ML-PBEsol gives SrLuIO₆ (space group P-31c) an estimated energy gap of 2.6 eV.

ML-r2SCAN gives Co and Si on each other's sites in Co2Si (space group P63/mmc) (charge: 0) an energy cost of swapping two nearby atoms of 1.4 eV.